# Learned estimates of DFT results (not calculations)

Compound & Space group & System & Method & Remark & Result \\
\hline
hexagonal WC(10$\bar{1}$0)/cubic TiC(100), lattice match 2 & - & - & ML-r2SCAN+rVV10 & this method failed a lab check & work of interfacial separation 3.3 J/m^2 \\
Rh(111)/1L-SnSe junction & - & - & ML-r2SCAN+rVV10 with HSE06 band edges & this method failed a lab check & n-type Schottky barrier 0.6 eV \\
Li10Te4S13 & Cm & Te on Li's site & ML-HSE06 & further charges may be stable & (+/0) charge transition level above the VBM 1.5 eV \\
(10$\bar{1}$0)-oriented cinnabar HgTe surface & - & - & ML-r2SCAN & - & surface energy γ 0.2 J/m^2 \\
Fe2SeS4 & I-4 & - & ML-r2SCAN & - & bulk modulus B$_{0}$ 35 GPa \\
AlGaSb$_{2}$ & P$\bar{4}$m2, No. 115 & Sb self-interstitial ($\mathrm{Sb_{i}}$) & ML-r2SCAN+rVV10 with HSE06 band edges & further charges may be stable & (0/-) charge transition level above the VBM 0.7 eV \\
cubic Li$_{2}$S(110) on rhombohedral InSe(0001) & - & - & ML-r2SCAN+rVV10 with HSE06 band edges & - & VBM of Li$_{2}$S relative to InSe -0.3 eV \\
PbTiO3/PbHfO3 on NdGaO3(001) & - & - & an ML model of a dielectric-dependent hybrid + SOC & this method failed a lab check & CBM of PbHfO$_{3}$ relative to PbTiO$_{3}$ 0.6 eV \\
MgRhSn$_{2}$ & P2$_{1}$/c, No. 14 & - & ML-r2SCAN & - & ΔE$_{f}$ -0.4 eV per atom \\
Pt(001)–HfSi$_{2}$(101) interface & - & - & ML-r2SCAN+rVV10 & this method failed a lab check & work of separation (WoS) 4.9 J/m^2 \\
C$_{2}$MnRuY & I$\bar{4}$m2, No. 119 & - & ML-r2SCAN & - & bulk modulus B$_{0}$ 164 GPa \\
(1$\bar{1}$0)-oriented AcCl$_{3}$O$_{6}$WY$_{2}$ surface & P2$_{1}$/m, No. 11 & - & ML-r2SCAN+rVV10 & - & ionization potential (IP) 7.0 eV \\
Rh2Ir5AlB2 & P4/mbm & - & ML-r2SCAN & - & predicted electronic band gap 0.0 eV \\
Nb$_{3}$Fe on a HfO$_{2}$ substrate & - & - & ML-r2SCAN & a learned potential made the glass & work of separation W$_{sep}$ without relaxation 3.1 J/m^2 \\
In$_{0.625}$Ga$_{0.375}$As$_{0.1875}$P$_{0.8125}$/Al$_{0.375}$Ga$_{0.625}$Sb heterojunction on a (001) InAs substrate & - & - & ML-HSE06 + SOC & this method failed a lab check & VBM of In$_{0.625}$Ga$_{0.375}$As$_{0.1875}$P$_{0.8125}$ relative to Al$_{0.375}$Ga$_{0.625}$Sb -0.5 eV \\
Sc4IrMg5 & P4/mmm & - & ML-r2SCAN & - & G 32 GPa \\
AlGa$_{2}$Ni$_{5}$ & Cmmm, No. 65 & - & ML-r2SCAN & - & G 81 GPa \\
(001)-oriented K$_{2}$Te surface & Pnma, No. 62 & - & ML-r2SCAN+rVV10 & - & surface energy γ 0.3 J/m^2 \\
Al$_{4}$Cr$_{2}$Fe$_{2}$Mo$_{2}$O$_{21}$S$_{2}$ & P$\bar{1}$, No. 2 & - & ML-r2SCAN+U and HSE06 & - & static ε$_{r}$ 10 \\
AlN(0001)/NbZn$_{3}$ interface & - & - & ML-r2SCAN with HSE06 band edges & this method failed a lab check & n-type Schottky barrier 2.6 eV \\
H$_{11}$NOS$_{2}$Se$_{15}$ & P$\bar{1}$, No. 2 & - & ML-r2SCAN+rVV10 & - & predicted electronic band gap 1.6 eV \\
Al$_{0.4375}$Ga$_{0.5625}$Sb/Cd$_{0.3125}$Mg$_{0.6875}$Se$_{0.625}$Te$_{0.375}$ heterojunction on a (001) InAs$_{0.8125}$P$_{0.1875}$ substrate & - & - & ML-HSE06 + SOC & this method failed a lab check & VBM of Al$_{0.4375}$Ga$_{0.5625}$Sb relative to Cd$_{0.3125}$Mg$_{0.6875}$Se$_{0.625}$Te$_{0.375}$ 1.4 eV \\
Ba$_{4}$Cl$_{9}$Mn$_{2}$N & I$\bar{4}$2m, No. 121 & - & ML-r2SCAN+U+rVV10 & - & predicted electronic band gap 2.7 eV \\
MoRh & P4/mmm & (201) surface & ML-r2SCAN & - & work function φ 4.5 eV \\